Machine-learning estimates, not calculations

- baddeleyite-type HfO2, complex of the Ag-on-Hf substitution and In on the Hf sublattice at nearest-neighbour separation: ML-HSE06 (remark: shallow levels aren't counted) +1/0 level relative to the VBM 0.35 eV
- 4H-SiC, B_Si-Y_C pair: estimated HSE06 (remark: shallow levels aren't counted) position of the +2/+1 level above the VBM 0.74 eV